Estimated by a model fitted to DFT

Crystal	Symmetry	Case	Theory	Remark	Result
rutile SnO2	-	complex of substitutional aluminum on the tin sublattice and a Cu_i interstitial	surrogate HSE06	shallow levels aren't counted	transition level above valence band (+1/0) 2.19 eV
2H-WSe2	P63/mmc	nearest-neighbour configuration of Ca occupying one W site and an empty Se lattice site	surrogate HSE06	shallow levels aren't counted	-2/-3 level, VBM-referenced 1.06 eV